Estimated by a model fitted to DFT

| compound | symmetry | system | method | remark | result |
|---|---|---|---|---|---|
| m-HfO2 | - | nearest-neighbor Ca_Hf–Mn_Hf pair | estimated HSE06 | shallow levels aren't counted | (2-/3-) CTL above the VBM 2.35 eV |
| cubic GaAs | - | nearest-neighbor F_As–Ga_As pair | ML-HSE06 | shallow levels aren't counted | (1+/0) CTL above the VBM 0.24 eV |
| Si-I | - | nearest-neighbor F_Si–Sb_Si pair | ML-predicted HSE06 | shallow levels aren't counted | (2+/1+) CTL above the VBM 0.33 eV |
| MgO | Fm-3m | Ti on Mg's site next to Ti on Mg's site | ML-HSE06 | shallow levels aren't counted | (1+/0) CTL above the VBM 5.03 eV |
| ordered Hf0.5Zr0.5O2 | Pc, no. 7 | nearest-neighbor In_Zr–W_Hf pair, an ordered alloy | ML-predicted HSE06 | shallow levels aren't counted | (0/1-) CTL above the VBM 3.66 eV |
| zinc-blende ZnS | F-43m | Ba on Zn's site next to Be on Zn's site | ML-HSE06 | shallow levels aren't counted | (1+/0) CTL above the VBM 0.18 eV |
| Si2N2O | Cmc2_1, no. 36 | nearest-neighbor Li_Si–S_O pair | surrogate HSE06 | shallow levels aren't counted | (3+/2+) CTL above the VBM 0.81 eV |
| beta-Ga2O3 | - | nearest-neighbor C_O–Mn_Ga pair | estimated HSE06 | shallow levels aren't counted | (3+/2+) CTL above the VBM 2.53 eV |
| corundum (Al2O3) | - | nearest-neighbor F_O–O_i pair | ML-HSE06 | shallow levels aren't counted | (1+/1-) CTL above the VBM 3.33 eV |
| A-type La2O3 | - | strontium at the lanthanum position next to vanadium in an interstitial position | ML-estimated HSE06 | shallow levels aren't counted | (3+/2+) CTL above the VBM 1.24 eV |
| w-AlN | - | nearest-neighbor Fe_Al–La_Al pair | ML-predicted HSE06 | shallow levels aren't counted | (2+/1+) CTL above the VBM 0.06 eV |
| α-quartz GeO2 | - | nearest-neighbor La_Ge–K_i pair | ML-estimated HSE06 | shallow levels aren't counted | (1+/0) CTL above the VBM 1.38 eV |
| C | Fd-3m | Ga on C's site next to interstitial H | ML-HSE06 | shallow levels aren't counted | (0/1-) CTL above the VBM 4.29 eV |
| wurtzite GaN | P63mc | F on N's site next to interstitial C | ML-predicted HSE06 | shallow levels aren't counted | (4+/2+) CTL above the VBM 0.1 eV |
| rutile SnO2 | P4_2/mnm, no. 136 | nearest-neighbor Mg_Sn–Ta_Sn pair | ML-HSE06 | shallow levels aren't counted | (1+/0) CTL above the VBM 0.52 eV |
| 4H-SiC | - | nearest-neighbor Al_Si–Ni_i pair | ML-estimated HSE06 | shallow levels aren't counted | (1+/0) CTL above the VBM 0.65 eV |
| h-BN | P63/mmc | In on B's site next to Zn on B's site | ML-predicted HSE06 | shallow levels aren't counted | (0/1-) CTL above the VBM 2.05 eV |
| quartz (SiO2) | P3_221, no. 154 | nearest-neighbor B_Si–Sc_Si pair | ML-predicted HSE06 | shallow levels aren't counted | (0/1-) CTL above the VBM 1.93 eV |